Machine-learning estimates, not calculations

| crystal | theory | remark | work of separation [J/m²] |
|---|---|---|---|
| P42/mnm IrO2(110) on P6/mmm LaGa2(0001) | ML-predicted r2SCAN+rVV10 | - | 4.4 |
| R-3c Al2O3(01-12) with a Pm-3m Ni3Si(100) overlayer | ML-predicted r2SCAN+rVV10 | this method failed a lab check: work of separation | 1.9 |
| Pm-3m YMg(100) with a P2_1/c Pd7Se2(001) overlayer | ML-predicted r2SCAN+rVV10 | - | 4.8 |
| P6_3/mmc K3P(10-10) with a R-3m B13C2(01-12) overlayer | ML-predicted r2SCAN+rVV10 | this method failed a lab check: work of separation | 0.9 |